Ba$_{2}$YO$_{3}$ (P$\bar{3}$m1)
functional: ML-r²SCAN+rVV10
C$_{abs}$/V of a small sphere in water (400–700 nm): 13.4 μm²/μm³

Ga$_{5}$Pd$_{2}$Al$_{4}$ (Pbam)
functional: ML-r2SCAN
C$_{abs}$/V of a small sphere in water (400–700 nm): 8.48 μm²/μm³

Ba$_{2}$PdPt (P$\bar{3}$m1)
functional: ML-r2SCAN
C$_{abs}$/V of a small sphere in water (400–700 nm): 16.6 μm²/μm³

Ba$_{3}$Rb$_{4}$ (I4/mmm)
functional: ML-r2SCAN
C$_{abs}$/V of a small sphere in water (400–700 nm): 58.9 μm²/μm³